1. Ta₂Re (P3̄m1): ML-r2SCAN density 18.2 g/cm³
2. Sc₃ZrNi₈ (R3m): ML-r2SCAN elastic constant (C44) 72.0 GPa
3. Sr₂Ru₂SnSi (P4mm): ML-r2SCAN reflectance (450 nm) 38.1 %
4. RaYCl₅ (C2/c): ML-r²SCAN + spin-orbit coupling conduction spin splitting 0.0 meV
5. YNb₂Ru₅B₂ (Cmmm): ML-r2SCAN unscreened plasma energy of free electrons 2.94 eV
6. Hf₄SrAs (P4/mcc): ML-r2SCAN interband ε2 (1.5 eV) 23.4
7. orthorhombic FeSe₂ (010)/cubic BaSnO₃ (100) stack: ML-r²SCAN+rVV10 interface dipole -0.32 eV
8. Zr₃Al₅ (I4/mmm): ML-r2SCAN interband ε2 (0.75 eV) 36.0
9. KAgGeS₃ (Pc): ML-r²SCAN+rVV10 shifted to the HSE06 gap onset of direct absorption at 1 per μm 3.05 eV
10. LaY₅Sb₆ (C2/m): ML-r²SCAN+rVV10 interband ε2 (3 eV) 11.3
11. Sn(SO₃)₂ (Pa3̄): ML-r²SCAN shifted to the HSE06 gap efficiency of an ideal solar cell 0.5 μm thick by direct absorption 0.1 %
12. YbMn₄Ga₈ (I4/mmm): ML-r2SCAN interband ε2 (3 eV) 17.5
13. Ca2Ge (Pnma), Gd on Ca's site, in the growth that favours it most: ML-r²SCAN with HSE06 band edges (remark: further charges may be stable) formation energy with Fermi level at valence band top (charge 0) 0.33 eV
14. AgAl₅ (P4/mmm): ML-r2SCAN interband ε2 (1.5 eV) 37.4
15. ZnH₈C₁₀SN₃O₃ (P1̄): ML-r²SCAN+rVV10 shifted to the HSE06 gap birefringence at long wavelengths 0.40
16. SrAl2SnSi (I4mm): ML-r2SCAN formation energy with spin-orbit coupling -0.29 eV/atom